Calculated results with some random noise added

4H-SiC (P63mc, no. 186), Cl_C–Sc_Si complex | approximate HSE06 hybrid DFT | pairing energy for Cl_C^1+ + Sc_Si^1- → (Cl_C–Sc_Si)^0 (energy released on pairing) 1.36 eV
monoclinic ordered Hf0.5Zr0.5O2 (Pc, no. 7), La_Hf–Sr_Hf complex, an ordered alloy | approximate HSE06 hybrid DFT (remark: the host may rearrange around La_Hf–Sr_Hf(+1); the host may rearrange around Sr_Hf(+1)) | pairing energy for La_Hf^0 + Sr_Hf^1+ → (La_Hf–Sr_Hf)^1+ (energy released on pairing) -0.15 eV